These calculated values have been blurred a little, so none is exact.

Property: binding energy (positive if they attract) (N_O(0) + Sn_In(+1) → N_O–Sn_In(+1)); system: the N_O–Sn_In center in bixbyite In2O3; approximate DFT-r2SCAN value: about -0.35 eV.
Question: For the B_Ga–Zn_Ga center in hexagonal GaN, what is the binding energy (positive if they attract) (B_Ga(0) + Zn_Ga(0) → B_Ga–Zn_Ga(0)) in approximate DFT-r2SCAN? Answer: about -0.17 eV.
Checked the approximate PBE0 binding energy (positive if they attract) (Hf_Si(0) + O_i(-2) → Hf_Si–O_i(-2)) for the Hf_Si–O_i center in alpha-quartz O2Si (P3221) and got about 1.16 eV.
With approximate DFT-HSE06, the binding energy (positive if they attract) (Fermi level at the valence band's top) for Ge on Si's site next to interstitial Si in diamond cubic Si (Fd-3m) is about -0.16 eV.
Property: binding energy (positive if they attract) (v_Al(-2) + v_N(+1) → v_Al–v_N(-1)); system: the Va_Al–Va_N center in w-AlN (remark: v_Al can rearrange into a lower defect); approximate DFT-HSE06 value: about 3.1 eV.
The approximate DFT-HSE06 binding energy (positive if they attract) (Fermi level at the valence band's top) for the Sn_In–Va_In center in cubic InP (F-43m) (remark: Sn_In–v_In(+1) can rearrange into a lower defect; Sn_In–v_In can rearrange into a lower defect; v_In(0) can rearrange into a lower defect; the host may rearrange around v_In(0); v_In can rearrange into a lower defect) is -0.28 eV.
For the binding energy (positive if they attract) (Fermi level at the conduction band's bottom) for the Va_Al–Va_O center in theta-Al2O3 (remark: v_Al(-3) may not be converged), the approximate DFT-HSE06 value is about -0.1 eV.
Q: What is the approximate DFT-HSE06 binding energy (positive if they attract) (Ga_Si(-1) + v_Si(-1) → Ga_Si–v_Si(-2)) for the Ga_Si–Va_Si center in 4H-CSi (remark: Ga_Si–v_Si can rearrange into a lower defect; v_Si can rearrange into a lower defect)? A: -0.8 eV.
The approximate DFT-HSE06 binding energy (positive if they attract) (v_Se(0) + H_i(+1) → v_Se–H_i(+1)) for the Va_Se–H_i center in zinc-blende SeZn (F-43m) is 2.11 eV.
If approximate DFT-HSE06 is used for Al on Si's site next to N on O's site in HfSiO4 (I41/amd) (remark: the host may rearrange around Al_Si–N_O(+2)), the resulting binding energy (positive if they attract) (Al_Si(0) + N_O(+2) → Al_Si–N_O(+2)) is 3.6 eV.
For reference, the approximate DFT-HSE06 binding energy (positive if they attract) (Na_Mg(-1) + v_Mg(+1) → Na_Mg–v_Mg(0)) for the Na_Mg–Va_Mg center in MgO (Fm-3m) is about 0.86 eV.
For reference, the approximate DFT-r2SCAN binding energy (positive if they attract) (Mg_Zr(0) + Ti_Zr(0) → Mg_Zr–Ti_Zr(0)) for the Mg_Zr–Ti_Zr center in monoclinic O2Zr is about 0.09 eV.
Turning to the Te_As–Va_Ga center in zinc-blende AsGa (F-43m) (remark: v_Ga can rearrange into a lower defect), the approximate DFT-HSE06 binding energy (positive if they attract) (Te_As(+1) + v_Ga(-2) → Te_As–v_Ga(-1)) amounts to about 0.9 eV.
This section concerns the In_Ga–In_Ga center in wurtzite GaN (P63mc), whose binding energy (positive if they attract) (Fermi level at mid-gap) in approximate DFT-HSE06 is -0.13 eV.
